# Predictions of a model fitted to DFT for possibly hypothetical materials (not simulated directly)

Calculations on AlCuGa4 (C2/c) with ML-DFT-r2SCAN yield a reflectivity (550 nm) of 83.1 %. Calculations on Al3RhSc2 (P6_3/mmc) with ML-DFT-r2SCAN yield a reflectivity (550 nm) of 54.0 %. Calculations on Y18ScPd12Rh7 (R-3m) with ML-DFT-r2SCAN yield a reflectivity (550 nm) of 48.2 %. Calculations on Al3Cu7Sc2 (P2/m) with ML-DFT-r2SCAN yield a reflectivity (550 nm) of 45.7 %. With ML-DFT-r2SCAN, we obtain for Ca3HgPt8 (R3m) a reflectivity (550 nm) of 56.9 %. Calculations on OScTaTe5 (Cmmm) with ML-r2SCAN+rVV10 yield a reflectivity (550 nm) of 41.7 %. With ML-DFT-r2SCAN, we obtain for CCoMo2Si2 (P4/mmm) a reflectivity (550 nm) of 53.0 %. With ML-DFT-r2SCAN, we obtain for Ga2MnV5 (I4/mmm) a reflectivity (550 nm) of 57.1 %.